Neither calculated nor measured, every value below is a machine-learned model's estimate of what the named method would find. Some random noise has been added.

When a pair made of a silicon dopant on a boron site and an interstitial vanadium atom in BN (F-43m) is treated with ML-predicted HSE06, the binding energy (positive if bound) for neutral pair from neutral constituents is about 1.2 eV.
Using ML-predicted r2SCAN+rVV10, we find that the relaxed film-substrate work of separation for Ga(010) in contact with Sr-terminated SrVO3(001) (cubic perovskite type) across an interface containing hydrogen impurities at 1.2e15 cm⁻² (remark: this method has passed no lab check, and failed one on pairs that react) is 0.5 J m⁻².
Property: work of separation after relaxation; system: Sn(100) on C-terminated WC(0001) (tungsten carbide type) with 4.0e14 sulfur atoms per square centimetre trapped beneath the film (remark: not checked against measurements); ML-predicted r2SCAN value: 1.24 J m⁻².
The ML-predicted r2SCAN+rVV10 result for the relaxed work of separation of an overlayer of In(101) on Al2O3(0001) (corundum structure) with nitrogen at an areal density of 7.7 nm^-2 at the buried interface (remark: this method failed a lab check: a work of adhesion's change between two substrates) is 1.9 J m⁻².
For a tantalum substitutional adjacent to an oxygen interstitial defect in α-germanium, we find the ML-predicted HSE06 binding energy Eb for neutral pair from neutral constituents (energy released on pairing) to be 1.64 eV.
We report the ML-predicted r2SCAN relaxed work of separation for Au(001) on TiN(001) (rock salt type) with chlorine impurities at 1.0e15 cm⁻² trapped beneath the film (remark: not checked against measurements) as 0.10 J m⁻².
The relaxed work of separation (cost per unit area of detaching the film, with the impurity on the more favourable face) obtained with ML-predicted r2SCAN for CoSi2(111) (fluorite type) coated with Sb(0001), with 6.4 atoms/nm² of zirconium at the boundary (remark: not checked against measurements) is 1.87 J m⁻².
The predicted work of separation after relaxation for SrF2(110) (fluorite type) covered first with 1.3e15 atoms/cm² of chlorine and then with Cu(111) (remark: this method failed a lab check: a work of adhesion's change between two substrates), using ML-predicted r2SCAN+rVV10, is 0.3 J m⁻².
Our ML-predicted r2SCAN estimate of the segregation energy (dopant energy at the best interface site minus that inside the semiconductor) for the PtGe/Si(001) heterointerface hosting one nitrogen atom in place of a host Si atom (remark: an idealized interface) is about -2.6 eV.
[ML-predicted r2SCAN] The work of separation for a layer of NiAl(110) on a substrate of WSi-terminated W5Si3(110) (W5Si3 type) with 0.29 ML of fluorine sandwiched between them (remark: not checked against measurements) is 1.1 J m⁻².
Property: work of separation after relaxation; system: Ru-terminated RuSi(111) (caesium chloride type) coated with Ir(111), with 4.6e14 chlorine atoms per square centimetre at the boundary (remark: this method has passed no lab check, and failed one on pairs that react); ML-predicted r2SCAN+rVV10 value: 0.64 J m⁻².
The E_bind (neutral defects, energy released on pairing) obtained with ML-predicted HSE06 for Na on Ge's site next to Sr on Ge's site in zinc-blende SiGe (F-43m, an ordered alloy) is 2.38 eV.
The table lists the ML-predicted HSE06 association energy (energy released on pairing) for neutral pair from neutral constituents for the (La_Si + Al_i) complex in zincblende SiGe (F-43m, no. 216, ordered alloy) as about 2.7 eV.
Within the ML-predicted r2SCAN approximation, the best-site segregation energy for interstitial lithium at the plane of contact between V3Ge (relaxed from COD 1538974) and Si(111) (remark: an idealized interface) takes the value -1.0 eV.
